Machine-learning estimates for materials that may not exist:

At the ML-r2SCAN level, K2Rh4SiAs3 in #38 shows a net magnetic moment of 0.000 μB per atom.

According to ML-r2SCAN, EuPtNb in Pnma has an elastic constant (C13) of 79 GPa.

At the ML-r2SCAN level, Mn2NiAg in P4/mmm shows a width of hyperbolic range of 0.000 eV.

According to ML-HSE06, CsICl4 in #140 has an estimated least direct gap of 3.57 eV.

According to ML-r2SCAN, GeNbS2 in #194 has a vibrational free energy (600 K) of -120 meV/atom.

At the ML-HSE06 level, sodium hexafluoroplumbate in #162 shows a reflectance below the gap of 0.0334.

At the ML-r2SCAN level, TaCuGe in #189 shows a spin polarisation at Fermi level of -4 %.

According to ML-r²SCAN+rVV10, Y8Fe2Co3Pd2Pt7 in P2 (remark: probably metallic, and in good metals electrons carry most of the heat) has a minimum lattice thermal conductivity of 0.650 W/(m K).

According to ML-r²SCAN+rVV10, Sb9H12O5 in P21 has an estimated least direct gap of 0.83 eV.

At the ML-r2SCAN level, Pt5Zn4Ga in #47 shows a wavelength (dip in reflectance) of 495 nm.

At the ML-r2SCAN level, BaGeSi3O9 in #188 (at T = 300 K) shows a lattice thermal diffusivity of 2.10 mm²/s.

According to ML-r²SCAN+U and HSE06, Hg2VO2(BO3) in #15 has a highest polar longitudinal frequency of 1399 cm-1.